Machine-learning estimates for possibly hypothetical materials (not first-principles results).

We ran ML-r2SCAN with HSE06 band edges on O-site N (NO) in monoclinic Ca2Ti2O5Se2 (C2/m, #12) (in the growth that favours it most) (remark: further charges may be stable) and found that its formation energy for EF in the middle of the band gap is 2.30 eV.

When an As-on-N antisite defect (AsN) in orthorhombic CdSiAsN (I212121, #24) (in the growth that favours it most) is calculated with ML-r2SCAN with HSE06 band edges (remark: further charges may be stable), the formation energy for EF in the middle of the band gap is 2.02 eV.

We ran ML-r2SCAN with HSE06 band edges on interstitial H (H_i) in monoclinic RbAg3S2 (C2/m, #12) (in the growth that favours it most) (remark: further charges may be stable) and found that its formation energy for EF in the middle of the band gap is 1.07 eV.

We ran ML-r2SCAN+rVV10 with HSE06 band edges on Ca-site La (LaCa) in trigonal CaS (P3221, #154) (in the growth that favours it most) (remark: further charges may be stable) and found that its formation energy for EF in the middle of the band gap is -0.69 eV.

We ran ML-r2SCAN with HSE06 band edges on the Cd self-interstitial (Cd_i) in monoclinic CdGeO3 (C2/c, #15) (in the growth that favours it most) (remark: further charges may be stable) and found that its formation energy for EF in the middle of the band gap is 0.08 eV.

We ran ML-r2SCAN with HSE06 band edges on the Sb self-interstitial (Sb_i) in monoclinic Sb(BO3)(TeO3) (P21, #4) (in the growth that favours it most) (remark: further charges may be stable) and found that its formation energy for EF in the middle of the band gap is 3.42 eV.

When Sb-site N (NSb) in tetragonal Ti2Ni2GaSb (I-42d, #122) (in the growth that favours it most) is calculated with ML-r2SCAN with HSE06 band edges (remark: further charges may be stable), the formation energy for EF in the middle of the band gap is 6.31 eV.

When P-site C (CP) in triclinic RuP3 (P-1, #2) (in the growth that favours it most) is calculated with ML-r2SCAN with HSE06 band edges (remark: further charges may be stable), the formation energy for EF in the middle of the band gap is 2.01 eV.

We ran an ML model of the study of a defect (r2SCAN, against HSE06's band edges) on Ba-site Tm (TmBa) in rhombohedral BaTiO3 (R3m, #160) (remark: further charges may be stable) and found that its formation energy of the defect with the Fermi level at mid-gap, under growth conditions that favour it is -0.36 eV.

When a Se-on-In antisite defect (SeIn) in rhombohedral BaIn2Se4 (R-3m, #166) (in the growth that favours it most) is calculated with ML-r2SCAN+rVV10 with HSE06 band edges (remark: further charges may be stable), the formation energy for EF in the middle of the band gap is 1.04 eV.

When S-site As (AsS) in trigonal HfS2 (P-3m1, #164) is calculated with an ML model of the study of a defect (r2SCAN+rVV10, against HSE06's band edges) (remark: further charges may be stable), the formation energy of the defect with the Fermi level at mid-gap, under growth conditions that favour it is 1.55 eV.

We ran ML-r2SCAN+rVV10 with HSE06 band edges on P vacancy in InGePS (P63mc) (in the growth that favours it most) (remark: further charges may be stable) and found that its formation energy for EF in the middle of the band gap is 1.72 eV.

We ran ML-r2SCAN with HSE06 band edges on Y-site vanadium in cubic Ba2YSbO6 (Fm-3m, #225) (in the growth that favours it most) (remark: further charges may be stable) and found that its formation energy for EF in the middle of the band gap is 0.86 eV.

We ran ML-r2SCAN with HSE06 band edges on Hf-site Zn (ZnHf) in orthorhombic Ca3HfF10 (Cmcm, #63) (in the growth that favours it most) (remark: further charges may be stable) and found that its formation energy for EF in the middle of the band gap is -0.63 eV.

When Mg on Zn's site in Zn3Cd2Hg3Se8 (P-43m) is calculated with an ML model of the study of a defect (r2SCAN, against HSE06's band edges) (remark: further charges may be stable), the formation energy of the defect with the Fermi level at mid-gap, under growth conditions that favour it is 0.00 eV.

We ran an ML model of the study of a defect (r2SCAN+rVV10, against HSE06's band edges, with one trapped carrier's self-interaction removed) on Be on Bi's site in CsBiO2 (C2/c) (remark: further charges may be stable) and found that its formation energy of the defect with the Fermi level at mid-gap, under growth conditions that favour it is 1.48 eV.

When interstitial Ga (Ga_i) in rhombohedral ZnPbO3 (R-3, #148) is calculated with an ML model of the study of a defect (r2SCAN, against HSE06's band edges) (remark: further charges may be stable), the formation energy of the defect with the Fermi level at mid-gap, under growth conditions that favour it is -0.84 eV.

When S-site N (NS) in tetragonal Mg2CdZnS4 (I-42m, #121) (in the growth that favours it most) is calculated with ML-r2SCAN with HSE06 band edges (remark: further charges may be stable), the formation energy for EF in the middle of the band gap is 2.52 eV.

We ran ML-r2SCAN+rVV10 with HSE06 band edges on an As-on-P antisite defect (AsP) in tetragonal ordered GaAs0.5P0.5 (I-42d, #122) (in the growth that favours it most) (remark: further charges may be stable) and found that its formation energy for EF in the middle of the band gap is 0.01 eV.

When interstitial H (H_i) in monoclinic Sn3WO6 (C2/c, #15) is calculated with an ML model of the study of a defect (r2SCAN+rVV10, against HSE06's band edges) (remark: further charges may be stable), the formation energy of the defect with the Fermi level at mid-gap, under growth conditions that favour it is 0.76 eV.

When Mg on Ga's site in Na2GaAlS4 (I-4) (in the growth that favours it most) is calculated with ML-r2SCAN with HSE06 band edges (remark: further charges may be stable), the formation energy for EF in the middle of the band gap is 0.15 eV.

We ran ML-r2SCAN+rVV10 with HSE06 band edges on the Sm self-interstitial (Sm_i) in cubic LiSmTe2 (Fd-3m, #227) (in the growth that favours it most) (remark: further charges may be stable) and found that its formation energy for EF in the middle of the band gap is -0.01 eV.

When the O self-interstitial (O_i) in monoclinic TiMoO3(CO3) (P21/c, #14) (in the growth that favours it most) is calculated with ML-r2SCAN with HSE06 band edges (remark: further charges may be stable), the formation energy for EF in the middle of the band gap is 2.41 eV.

We ran ML-r2SCAN with HSE06 band edges on Al on H's site in C10H15N5O4 (P21) (in the growth that favours it most) (remark: further charges may be stable) and found that its formation energy for EF in the middle of the band gap is 4.69 eV.